# Output of a DFT surrogate for materials that may not exist (not simulated directly)

When a hafnium-on-barium antisite in BaCa3Hf4Al3GaO18 (Pbcn) is calculated with ML-r2SCAN with HSE06 band edges (remark: further charges may be stable), the (-/0) thermodynamic transition level above the valence band edge is 5.57 eV.

We ran ML-r2SCAN with HSE06 band edges on aluminum substituting for titanium in Ag2Ti4O9 (C2/m) (remark: further charges may be stable) and found that its (-/0) thermodynamic transition level above the valence band edge is 0.77 eV.